Estimates, from a fitted model

# ML-estimated Debye temperature θ_D [K]
Dy$_{2}$Ge$_{3}$Pt: 280
CNb$_{2}$Si: 505
HfGe0.05Si0.95Ir: 315
Ge2Ru: 444
Ce$_{4}$W$_{3}$O$_{4}$: 271
MnGeCu$_{2}$: 261
Mn$_{9}$Cu: 418
CeCrSi3: 370
Ho0.054Tm0.846Sn6Au6: 167
LuMnAl$_{4}$Si$_{2}$: 469
YbSiAu2: 176
Al2 Pr1 Si2: 375
Zr5Ge1.48Ru1.52: 317
BaCu2GeS2Se2: 263
HfV2Ga3.9Al0.1: 424
ZrPd$_{2}$Pb: 176
FeSiP (No. 46): 676
Ti$_{0.07}$Be$_{0.93}$: 1086
P$_{0.8}$Rh$_{0.2}$: 531
SrCu$_{2}$Sb$_{1.2}$P$_{0.8}$: 248
Zn$_{2}$Li$_{3}$Ge: 400
AgGe3: 258
CaFe$_{4}$P$_{3}$: 459
CeNi$_{2}$P$_{0.26}$Ge$_{1.74}$ (No. 139): 314